| compound | symmetry | system | theory | remark | result |
|---|---|---|---|---|---|
| Na₃Cu₃P₂ | R3̄m, rhombohedral | neutral missing copper atom, Cu-rich limit | ML-DFT-r2SCAN | - | defect formation energy 1.00 eV |
| BaGeF₆ (barium fluorogermanate) | R3̄m, rhombohedral | carbon incorporated on the germanium sublattice, at the defect's most favorable μ limit | ML-r2SCAN with HSE06 band edges | further charges may be stable | formation energy with Fermi level in mid gap 2.14 eV |
| Ag₂GaAlTe₄ | I4̄, tetragonal | - | ML-DFT-r2SCAN | - | electronic permittivity 8.7 |
| AgIn2AsS2 | I-4m2 | Ge on As's site | ML-DFT-HSE06 | further charges may be stable | transition level above valence band (0/-1) 0.37 eV |
| P2S3 | P21/c | S on P's site | ML-DFT-HSE06 | further charges may be stable | transition level above valence band (+1/0) 1.31 eV |
| KNaAs₂PdN₂O₁₂ | R3, rhombohedral | - | ML-DFT-r2SCAN | - | shear modulus 20.8 GPa |
| bcc W(110) contact to InPO₄(011) | - | - | ML-r2SCAN+rVV10 with HSE06 band edges | this method failed a lab check | electron barrier 1.26 eV |
| Ru₂B₃/InAlP₂(001) Schottky junction | - | - | ML-DFT-r2SCAN | - | interface energy 1.14 J/m² |
| ScNi2 on AlGaSb2(110) | - | - | ML-DFT-r2SCAN | - | interface energy 0.33 J/m² |
| OsAl₁₅C₈ | P3m1, trigonal | - | ML-DFT-r2SCAN | - | resistivity at 300 K 37.3 μΩ cm |
| Cr₂AlC(0001) contact to LaCuO₂(011̄2) | - | - | ML-r2SCAN+rVV10 with HSE06 band edges | this method failed a lab check | electron barrier 1.35 eV |
| (121)-oriented Ca₇Nb₇PO₂₇ surface | I4/m, tetragonal | from the bulk band edges | ML-DFT-r2SCAN | - | ionization potential 7.19 eV |
| KHfTi2N4 | R3m | (02-21) surface | ML-DFT-r2SCAN | - | surface energy 1.08 J/m² |
| Ho₃Cu₄Zn₄ | C2/m, monoclinic | - | ML-DFT-r2SCAN | - | energy of formation -0.30 eV per atom |
| Cd₂SnZrP₄ | P2₁, monoclinic | germanium incorporated on the phosphorus sublattice | ML-r2SCAN with HSE06 band edges | further charges may be stable | transition level above valence band (0/-1) 0.43 eV |
| (010)-oriented SrLa₈Zr₇N₁₆ surface | P1̄, triclinic | - | ML-DFT-r2SCAN | - | surface energy 0.89 J/m² |
| GaVO₄ (gallium orthovanadate) | P1̄, triclinic | magnesium incorporated on the gallium sublattice | ML-DFT-HSE06 | further charges may be stable | transition level above valence band (0/-1) 0.76 eV |
| Sc2BiAs3O12 | Cm | - | ML-r2SCAN+rVV10, averaged at 300 K | - | mean hole mass 2.97 mₑ |
| Ti2Ta4C3Sb3 | C2/c | - | ML-DFT-r2SCAN | - | plasma frequency 3.80 eV |
| PtInTe4 | C2/m | - | ML-r2SCAN+rVV10 | - | bulk modulus 47.5 GPa |
| (112̄0)-oriented NbVMnNi₉ surface | R3m, rhombohedral | - | ML-DFT-r2SCAN | - | surface energy 2.56 J/m² |
| Sc₂ZnS₄ | Pnma, orthorhombic | copper incorporated on the zinc sublattice | ML-r2SCAN with HSE06 band edges | further charges may be stable | transition level above valence band (0/-1) 0.71 eV |
| La₂Mn₃TlCo₃B₉ | P3̄m1, trigonal | - | ML-DFT-r2SCAN | - | predicted band gap 0.00 eV |
| Zr₀.₉Al₀.₁O₁.₉₅ on a SiGe substrate | - | - | ML-r2SCAN with hybrid band edges | a learned potential made the glass; this method failed a lab check | electron barrier 1.57 eV |
| Ba4AlTaO8 | P21/c | (110) surface | ML-DFT-r2SCAN | - | surface energy 0.80 J/m² |
| (221)-oriented TaNb₆Ga surface | Pm3̄, cubic | - | ML-DFT-r2SCAN | - | work function 3.79 eV |
| amorphous Fe77B18Al5 | - | - | ML-DFT-r2SCAN | a learned potential made the glass; the modulus is about 15% above a fully relaxed glass's | Young's modulus 167 GPa |
| crystalline VW on amorphous HfO2 | - | - | ML-DFT-r2SCAN | a learned potential made the glass; this method failed a lab check | effective work function 3.94 eV |
| AlZn4Ga4Ag4 | I4/mmm | - | ML-DFT-r2SCAN | - | resistivity at 300 K 10.9 μΩ cm |
| Y₂ScInO | P4/mmm, tetragonal | - | ML-DFT-r2SCAN | - | shear modulus 53 GPa |
| (130)-oriented MgSiGeO₅ surface | Pbam, orthorhombic | - | ML-DFT-r2SCAN | - | surface energy 1.25 J/m² |
| V₂C/ZnO(0001̄) Schottky junction | - | - | ML-r2SCAN with HSE06 band edges | this method failed a lab check | electron barrier 0.06 eV |